Crystal  Symmetry  System  Method  Remark  Result
SbMg₂Ge₄Te₈  P-1  -  ML-r2SCAN+rVV10  -  E_form -0.27 eV per atom
Sr3La3B4  Amm2  -  ML-r2SCAN  -  estimated E_gap 0.00 eV
ThCuNaS₃(170) surface  Cmcm  from the bulk band edges  ML-HSE06  -  VBM depth below vacuum 5.87 eV
monolayer zirconium diselenide supported on zirconium silicon telluride  -  -  ML-r2SCAN+rVV10 with HSE06 band edges  this method failed a lab check  Schottky barrier height for electrons 0.28 eV